Predictions of a model fitted to DFT for real and hypothetical materials

We ran ML-r2SCAN+rVV10 with HSE06 band edges on a SrS2(001)/K2S5(011) [Pnma] heterostructure and found that its band offset VBM(SrS2) − VBM(K2S5) is -0.02 eV.